Predictions of a model fitted to DFT for materials that may not exist.

## amorphous zinc-tellurium-selenium (31 at.% Zn, 39 at.% Te and 30 at.% Se)
ML-r2SCAN+rVV10 results
remark: a learned potential made the glass
energy of formation: -0.29 eV per atom